Machine-learned estimates follow: all values approximate what the named method would give, and none is a calculation or measurement. Some random noise has been added.

The predicted binding energy (positive if they attract) (between neutral defects) for the complex formed by a Ta dopant on a Hf site and a Li interstitial defect (Ta$_{Hf}$–Li$_{i}$) in HfO$_{2}$ (Pca2$_{1}$, no. 29), using ML-estimated HSE, is about 1.09 eV.
ML-estimated HSE | Mn at an interstitial site added to a vacant site bordered by three P in substitutional positions in α-Ge (remark: all defects neutral) | interstitial trapping energy | 3.8 eV
With the ML-estimated r²SCAN functional, the segregation energy per dopant atom for an interstitial Ta atom where Hf2Ni meets Si(100) (remark: an idealized interface) works out to -3.2 eV.
Within the ML-estimated r²SCAN approximation, the interfacial dopant segregation energy for a substitutional Bi atom at the buried interface of PtGe2-covered Si(110) (remark: an idealized interface) takes the value -1.6 eV.
The entry for the 1NN complex of substitutional Sb on the Se site with the W monovacancy in single-layer WSe2 records the ML-estimated HSE binding energy (separated minus paired, all defects neutral) as 1.22 eV.
Q: What is the ML-estimated r²SCAN minimum segregation energy (interface minus semiconductor interior, at the most favourable site) for an extra Nb atom between lattice sites in the interfacial region of Pd/Si(111) (remark: an idealized interface)? A: about -1.79 eV.
The table lists the ML-estimated r²SCAN relaxed separation work (lower of the values for leaving the impurity on the film or on the substrate) for CuZn(110) on Mg-ended KMgF3(001) with F impurities at 1.4e15 cm⁻² where the two meet (remark: not checked against measurements) as 0.4 J m-2.
